Machine-learning estimates for materials that may not exist

Q: What does ML-r²SCAN+rVV10 give for a cubic SiGe(110)/monoclinic BeP2(110) junction (remark: this method failed a lab check)?
A: The work of separation per unit area is 1.72 J m-2.

Task: estimate the ML-r²SCAN+rVV10 result for a bcc Cr(110)/tetragonal Cu2ZnGeSe4(001) junction (remark: this method failed a lab check).
Answer: work of separation per unit area 2.19 J m-2